crystal & symmetry & case & theory & remark & result \\
\hline
Mg$_{2}$BPd$_{2}$Rh$_{4}$C & P4/mmm & neutral $\mathrm{V_{Rh}}$, Rh-rich & ML-r²SCAN & - & defect formation energy 1.5 eV \\
GaNbF6 & P312 & - & ML-r²SCAN & - & electron effective mass m* 12 m_e \\
Bi$_{2}$K$_{4}$RhCs & P$\bar{6}$m2 & - & ML-HSE06 & - & estimated VBM–CBM gap 0.3 eV \\
ScMgLiTeO$_{6}$ & P1 & neutral $\mathrm{V_{Sc}}$, Sc-rich & ML-r²SCAN & - & defect formation energy 14.3 eV \\
SrAgF$_{3}$ & Pmmn & - & ML-r²SCAN & - & electron effective mass m* 0.6 m_e \\
SnGa$_{2}$Na$_{2}$Te$_{3}$S$_{3}$ & P$\bar{1}$ & - & ML-r²SCAN & - & hole effective mass 1.1 m_e \\
amorphous AlTe (atomic ratio Al:Te = 35:65) & - & - & ML-r²SCAN & a learned potential made the glass & static relative permittivity ε$_{r}$ 13 \\
amorphous InTaSi (atomic ratio In:Ta:Si = 50:34:16) & - & - & ML-r2SCAN with HSE06's shift & a learned potential made the glass; this method failed a lab check & estimated Tauc optical gap 1.8 eV \\
(111)-oriented ThCaB$_{4}$C$_{2}$ surface & Pm$\bar{3}$n & - & ML-r²SCAN & - & workfunction 3.0 eV \\
NbO(100) [Pm$\bar{3}$m] deposited on PdHg(110) [P4/mmm], lattice match 3 & - & - & ML-r2SCAN+rVV10 & this method failed a lab check & work of separation (WoS) 2.9 J/m^2 \\
AlZnPtCu & F$\bar{4}$3m & - & ML-r²SCAN & - & unscreened plasma frequency 8.6 eV \\
Tl(0001) on top of TiB(210) & - & - & ML-r2SCAN+rVV10 & this method failed a lab check & interfacial cleavage energy 1.6 J/m^2 \\
BiAs3Se6 & R3m & (0001) surface & ML-r2SCAN+rVV10 & - & E$_{surf}$ 0.2 J/m^2 \\
ZnV$_{2}$O$_{6}$(001) [C2/m] covered by CaTiO$_{3}$(001) [Pnma] & - & - & ML-r2SCAN+rVV10 with HSE06 band edges & - & VBO (film relative to the substrate) -0.1 eV \\
(103)-oriented ZnSrTi$_{2}$Ge$_{2}$ surface & Pmn2$_{1}$ & - & ML-r²SCAN & - & E$_{surf}$ 1.1 J/m^2 \\
RuAl(110) on top of Ca-ended CaZrO$_{3}$(010) & - & - & ML-r2SCAN+rVV10 & this method failed a lab check & interfacial cleavage energy 1.2 J/m^2 \\